Estimates, from a fitted model

The room-temperature ML-estimated volume per atom for KIC2N2 is approximately 24.2 Å³.